# ML estimates for materials that may not exist

ScGaRu2Se6 (Fddd) was studied in ML-r2SCAN and r2SCAN+rVV10, where its static dielectric constant ε0 equals 22.8. Within ML-r2SCAN+U and HSE06, Sr2Mn3Ni3O8 (No. 8) is found to have a static dielectric constant ε0 of 16.7. Within ML-r2SCANh, Ba3Ca4Si7Te17 (Cc) is found to have a static dielectric constant ε0 of 12.1. Within ML-r²SCAN, K3V9InSiS21 (C2/c) is found to have a static dielectric constant ε0 of 12.6. Within ML-r2SCAN and r2SCAN+rVV10, K6ZnW9S20 (No. 149) is found to have a static dielectric constant ε0 of 9.6. Within ML-r2SCAN and r2SCAN+rVV10, ordered Hg0.5Zn0.5Se (No. 160) is found to have a static dielectric constant ε0 of 15.6. Within ML-r2SCAN and r2SCAN+rVV10, Si5H6BiCl4N (No. 2) is found to have a static dielectric constant ε0 of 6.17. Within ML-r²SCAN, La3AsO3 (No. 12) is found to have a static dielectric constant ε0 of 28.8. PbY2Ge2Se8 (No. 9) was studied in ML-r2SCAN+rVV10, where its static dielectric constant ε0 equals 18.3. Within ML-r2SCAN+U and HSE06, VGeO(BrO4)2 (No. 130) is found to have a static dielectric constant ε0 of 7.3. Within ML-r²SCAN, CaMgZr2Al4N8 (No. 186) is found to have a static dielectric constant ε0 of 16.6. Ag3GaSiO5 (P3) was studied in ML-r²SCAN, where its static dielectric constant ε0 equals 10.9.